Task: estimate the ML-r2SCAN+rVV10 result for monolayer HfSe₂ contacted by Zr(10-10).
Answer: unrelaxed interfacial cleavage energy 2.16 J m-2